Machine-learning estimates, not calculations

compound, theory, remark, ideal work of separation [J m-2]
Ir₂P(111) on a TeO₂(110) substrate, estimated r2SCAN+rVV10, this method failed a lab check: work of separation, 1.51
YFeO₃(001) on a SrTiO₃(110) substrate, estimated r2SCAN+rVV10, -, 3.06
HoTl(111) on a monoclinic ZrO₂(110) substrate, estimated r2SCAN+rVV10, this method failed a lab check: work of separation, 1.84
Tm(10-10) on an YRh₂(100) substrate, estimated r2SCAN+rVV10, -, 3.72
NdPt₂(111) on a LaZn₅(0001) substrate, estimated r2SCAN+rVV10, -, 3.31
Imm2 Cu2GeTe3(010) on Pm-3m ScAl3(100), estimated r2SCAN+rVV10, -, 1.27
TaN(11-20) [P-62m] on a MoSi₂(001) substrate, estimated r2SCAN+rVV10, -, 2.15
MnSb(10-10) on a Pd₂Si(10-10) substrate, estimated r2SCAN+rVV10, -, 2.04
LaPd₃(111) on a BiNbO₄(010) substrate, estimated r2SCAN+rVV10, this method failed a lab check: work of separation, 1.8
Cmcm V2B3(010) on Pnnm CuSe2(001), estimated r2SCAN+rVV10, -, 3.2
Pnma PtGe(001) on R-3m B6O(01-12), estimated r2SCAN+rVV10, this method failed a lab check: work of separation, 2.29
Mo₂C(111) on a BaCu₄S₃(021) substrate, estimated r2SCAN+rVV10, this method failed a lab check: work of separation, 2.54
Im-3m V(110) on P3121 Te(10-10), estimated r2SCAN+rVV10, this method failed a lab check: work of separation, 3.09
Cr₃Si(100) on a CdTe(100) substrate, estimated r2SCAN+rVV10, this method failed a lab check: work of separation, 2.03
TaMoN(001) on an AlB₂(0001) substrate, estimated r2SCAN+rVV10, -, 2.09
YAg(100) on a Mg₃NF₃(100) substrate, estimated r2SCAN+rVV10, this method failed a lab check: work of separation, 1.21
GeSb₂Te₄(0001) on a CaO₂H₂(0001) substrate, estimated r2SCAN+rVV10, -, 0.22
P63/mmc LaSeF(10-10) on Fddd SrN6(011), estimated r2SCAN+rVV10, -, 0.46
Pt(111) on a Co₂B(101) substrate, estimated r2SCAN+rVV10, -, 4.75
P63/mmc Lu(10-11) on Cmcm DyCl3(001), estimated r2SCAN+rVV10, this method failed a lab check: work of separation, 1.8
hexagonal MoS₂(0001) on a Sc₂O₂S(0001) substrate, estimated r2SCAN+rVV10, -, 0.3
Ti₈C₅(0001) on a LaYO₃(110) substrate, estimated r2SCAN+rVV10, this method failed a lab check: work of separation, 2.23
TaRu(101) on a ScPt(110) substrate, estimated r2SCAN+rVV10, -, 3.37
YGe₃(010) on a GaP(110) substrate, estimated r2SCAN+rVV10, this method failed a lab check: work of separation, 1.69